Estimates, from a fitted model

For each compound: ML-estimated band gap [eV]; ML-estimated formation enthalpy [eV/atom]; ML-estimated coefficient of thermal expansion [10⁻⁶/K]; ML-estimated coefficient of thermal conductivity [W/(m K)]; ML-estimated Vickers hardness [HV]
LaZn0.97Sr0.03PO, 1.64, -2.07, 12.0, 2.83, 594
LuPSe4, 1.93, -0.93, 12.1, 2.12, 209
Sr0.27Pb0.73Se, 0.96, -0.95, 18.6, 0.92, 96
BaAl2S4, 5.01, -1.81, 12.0, 1.95, 244
RbGdSnSe4, 1.98, -1.30, 17.8, 0.81, 166
SrGa2Se4 (space group #82), 2.96, -1.23, 14.0, 1.34, 227
CoBiSO2, 1.00, -1.05, 12.2, 2.33, 360
MnEr2O4, 3.75, -3.41, 7.5, 3.86, 727
Na2MnH9, 3.38, -0.06, 29.5, 2.68, 153
Ag3S0.35Se0.65O4F, 2.57, -0.83, 18.1, 0.75, 129
SbH5Ag0.1C1.9N2F6, 3.78, -1.10, 27.7, 1.14, 129
Pt2TaN3 (space group #36), 1.02, -0.27, 4.1, 24.2, 1371
Zn2WO5, 3.61, -1.99, 10.5, 2.76, 557
La3SbSe3, 0.90, -2.01, 11.9, 1.13, 309
NaGa5S8, 3.40, -1.02, 10.9, 1.97, 356
Mg0.8Mn0.2GeN2, 3.24, -0.69, 4.2, 11.5, 1270
Rb3TbCl6, 6.39, -2.42, 31.5, 0.86, 49.7
Ni0.18Fe0.82O, 2.29, -1.46, 12.0, 5.3, 524
HPdCSO3, 2.16, -0.90, 20.0, 3.25, 307
La5P2S9Cl3, 3.15, -1.91, 13.7, 1.23, 246
K0.9Rb0.1Te, 1.36, -0.97, 32.8, 0.70, 71
Lu0.6Tb0.4VSe4, 0.75, -1.19, 11.1, 1.28, 246
Sn0.5Ge0.5Se, 0.95, -0.38, 13.9, 0.97, 100
CuAl0.14Ga0.86Te2 (space group I-42d), 1.37, -0.37, 9.5, 4.32, 273